Estimates, from a fitted model

ML-estimated thermal conductivity [W/(m K)]:
SrLiP, 3.54
TiP3, 11.2
Ag3BiSe4 (space group I-42m), 0.349
ZnCl, 2.77
triclinic C₁.₅Ru₀.₅H₃ (space group P1̄, #2), 3.15
Dy₃InS₆, 1.33
Li₀.₉₈Rb₀.₀₂F, 8.6
Sc0.64Zr0.36F3.3, 5.1